Predictions of a model fitted to DFT for materials that may not exist

ML-r²SCAN run on Sc2Cu14Mo3As8 (Cmc21) finished: G = 50 GPa